Machine-learning estimates, not calculations

Calculations on Cl on N's site next to Na on Al's site in wurtzite AlN with ML-HSE06 (remark: shallow levels aren't counted) yield a location of ε(+1/0) above the valence band edge of 0.86 eV. With ML-HSE06, we obtain for the Na_Ga-O_i pair in β-Ga2O3 (remark: shallow levels aren't counted) an energy of the 0/-1 transition above the valence band top of 1.3 eV. Calculations on a single W atom replacing Al and Ge occupying one Al site side by side in α-Al2O3 with estimated HSE06 (remark: shallow levels aren't counted) yield a thermodynamic charge transition level (-2/-3) from the valence band of 7.59 eV. Calculations on a nearest-neighbor pair of tellurium substituting for oxygen and a nitrogen atom occupying an oxygen site in ferroelectric orthorhombic HfO2 with ML-HSE06 (remark: shallow levels aren't counted) yield a thermodynamic -1/-3 level above the valence band of 5.78 eV.